Compound; Space group; Method; Reflectance below the gap
MgSeO₃ (magnesium selenite); #62; ML-HSE06; 0.09
Na10Tl2SnTe4O22; P1; ML-HSE06; 0.08
Rb₂TaO(P₂O₇); #100; ML-r²SCAN+U and HSE06; 0.051
Cd₄ZnSe₅; #160; ML-r²SCAN and PBEsol+U; 0.21
Mg₂Mn₃O₈; #186; ML-HSE06; 0.15
Rb₃TcF₈; #186; ML-HSE06; 0.037
SrYbTi4N7; P63mc; ML-HSE06; 0.25
C₇H₄N₃OTl; #14; ML-HSE06; 0.09
Mn₂SnV₃(PO₄)₆; #1; ML-HSE06; 0.08
Sr₃TaAs₃O; #62; ML-r²SCAN and r²SCAN+rVV10; 0.20
Ba₂MgP₂; #36; ML-HSE06; 0.21
Mg₉Ge₂S₃O₁₉; #69; ML-HSE06; 0.066